Wherever a method is named below, the value is a machine-learned estimate of what it would give, not a calculation or measurement. Some random noise has been added.

The ML-predicted r2SCAN number for the best-site segregation energy of N on a host lattice site at the interface that SiGe(001) forms with ScRh3 (remark: an idealized interface) is about -2.30 eV.
Density functional theory with ML-predicted r2SCAN puts the work of separation after relaxation for the Cd(0001)/B-ended HfB2(0001) (aluminium diboride structure) stack with 13.7 atoms/nm² of O between the layers (remark: not checked against measurements) at 0.1 J/m².
In the case of a cluster of one As and three S substituted next to a vacancy in Ge, the total neutral-cluster binding energy from ML-predicted HSE06 is about 8.3 eV.
In the ML-predicted r2SCAN description of the Ti_i defect at the interface of Zr3Si2 on Ge(111) (remark: an idealized interface), the interface segregation energy (referenced to the dopant inside the semiconductor, negative if the best interface site attracts it) is -2.79 eV.
